These calculated values have been blurred a little, so none is exact.

The value we adopt for the approximate HSE06 energy relative to the main interface site (in place of Ga, in the second atomic layer of In0.25Ga0.75As) of Sn incorporated on Ga or In sites at the In0.25Ga0.75As/GaAs(001) heterojunction interface (impurity sheet density 1.56×10¹⁴ cm⁻²) is about 0.0 eV.
The approximate r2SCAN number for the energy relative to the main interface site (as an interstitial, in the interface) of Cl as an interstitial at the interface of Si0.5Ge0.5 on Si(110) (1.19×10¹⁴ per cm²) (remark: the alloy is an ordered stand-in) is -0.04 eV.
For the energy relative to the main interface site (as an interstitial, in the interface) of Br as an interstitial at the interface of Si0.5Ge0.5 on Si(110) (1.19×10¹⁴ per cm²) (remark: another sort of site lies lower; the alloy is an ordered stand-in), approximate HSE06 yields 0.00 eV.
For the energy relative to the main interface site (in place of Si, in the first atomic layer of Si0.5Ge0.5) for the Si0.5Ge0.5/Si(111) heterostructure with an interfacial Ge or Si atom replaced by Tl (impurity sheet density 1.95×10¹⁴ cm⁻²) (remark: the alloy is an ordered stand-in), the approximate r2SCAN value is about 0.04 eV.
The approximate r2SCAN energy relative to the main interface site (in place of Ge, in the interior of Ge) for Ge on (111) Si with Pb substitution for either Ge or Si at the interface (impurity sheet density 1.95×10¹⁴ cm⁻²) is 0.11 eV.
Q: What is the approximate HSE06 energy relative to the main interface site (in place of Ge, in the interior of Si0.75Ge0.25) for substitutional Se on Ge or Si sites at the Si/Si0.75Ge0.25(001) heterointerface (impurity sheet density 1.66×10¹⁴ cm⁻²) (remark: the alloy is an ordered stand-in)? A: about 0.02 eV.
Here the energy relative to the main interface site (in place of Ga, in the fifth atomic layer of GaN) for Mg incorporated on Ga or In sites at the In0.25Ga0.75N/GaN(0001) heterojunction interface (impurity sheet density 2.85×10¹⁴ cm⁻²) is given by approximate r2SCAN as 0.13 eV.
System: the Si0.5Ge0.5/Si(110) heterostructure with an interfacial Ge or Si atom replaced by Sn (impurity sheet density 1.19×10¹⁴ cm⁻²) (remark: the alloy is an ordered stand-in); functional: approximate HSE06; energy relative to the main interface site (in place of Si, in the first atomic layer of Si): about 0.03 eV.
For the energy relative to the main interface site (in place of Ga, in the second atomic layer of GaAs) of Sn incorporated on Al or Ga sites at the Al0.5Ga0.5As/GaAs(001) heterojunction interface (impurity sheet density 1.56×10¹⁴ cm⁻²), approximate r2SCAN yields about 0.03 eV.
